ML-HSE06 predicts that the magnesium nickel oxide MgNiO₄ in P2₁/c has a predicted band gap of 2.12 eV.